ML ZrS2 supported on Mo(111) by ML-r2SCAN+rVV10 with HSE06 band edges (remark: this method failed a lab check) => n-type Schottky barrier height 0.53 eV
4H-SiC covered by a-Ti0.9Hf0.1O1.22N0.52 by ML-r2SCAN with hybrid band edges (remark: a learned potential made the glass; this method failed a lab check) => electron tunneling barrier -0.83 eV
NbPt2 [P63/mmc] by ML-r2SCAN+rVV10 => average linear thermal expansivity at T = 300 K 8.0 ×10⁻⁶ K⁻¹
Ag3(NO3)2(N3) [Cmc21], (110) surface, from the bulk band edges by ML-r²SCAN => valence band maximum below the vacuum level 5.97 eV
TmRhGe (101) surface [Pnma] by ML-r²SCAN => work function Φ 3.20 eV
ZrIrAl [Pnma] by ML-GGA-PBEsol => predicted Eg 0.00 eV
Dy2Zn(SO4)2(TeO3)2 [P-1] by ML-r²SCAN => static εr 9.7
(Nb2O5)0.429(WO3)0.571 glass by ML-r²SCAN (remark: a learned potential made the glass) => static relative permittivity 16.5
Fe3Sb2O7Br [R3m], temperature: 300 K by ML-r2SCAN+U => lattice thermal conductivity without isotope scattering 4.3 W/m-K
GdB6 contact to AlN(000-1) by ML-r²SCAN => γ_int 2.04 J/m²
BaRh5As2 [Immm] by ML-r²SCAN => ΔEf -0.54 eV atom⁻¹
ordered Hg0.5Cd0.5S [Pna21], substitutional tungsten on the cadmium site, at the chemical potential limit most favorable to the defect by ML-r2SCAN+rVV10 with HSE06 band edges (remark: further charges may be stable) => E_form (EF at midgap) 1.44 eV